# Estimates from a network trained on simulations for possibly hypothetical materials (not calculations)

ML-r²SCAN run on Y3AgSiS7 (space group P63), (0001) surface finished: ionisation energy = 5.78 eV
ML-r²SCAN run on LiH (space group Fm-3m), (100) surface finished: ionisation energy = 4.90 eV
ML-r2SCAN+rVV10 run on Mg2Hf3Se8 (space group P213), (110) surface finished: ionisation energy = 6.07 eV
ML-r²SCAN run on monoclinic NaCS₂ (010) surface (space group P2₁/c, no. 14) finished: ionisation energy = 5.23 eV
ML-r²SCAN run on tetragonal La₃Ge₆N₁₁ (113) surface (space group P4bm, no. 100) finished: ionisation energy = 4.56 eV
ML-r²SCAN run on rhombohedral CsCuTe (101̄1) surface (space group R3̄, no. 148) finished: ionisation energy = 3.10 eV
ML-r²SCAN run on rhombohedral ZrH₂Se (0001) surface (space group R3m, no. 160) finished: ionisation energy = 5.79 eV
ML-r²SCAN run on monoclinic CsPHSe₃ (111̄) surface (space group C2/m, no. 12) finished: ionisation energy = 4.92 eV
ML-r2SCAN+rVV10 run on rhombohedral zinc thioindate (112̄0) surface (space group R3m, no. 160) finished: ionisation energy = 5.94 eV
ML-r²SCAN run on triclinic Ca₃Mg₂Ti₄PbO₁₅ (001) surface (space group P1̄, no. 2) finished: ionisation energy = 6.21 eV
ML-r²SCAN run on orthorhombic Hf₂N₂Se (103) surface (space group Immm, no. 71) finished: ionisation energy = 5.28 eV
ML-r²SCAN run on monoclinic CsNaBa₄SiAs₂ (001) surface (space group P2/m, no. 10) finished: ionisation energy = 1.54 eV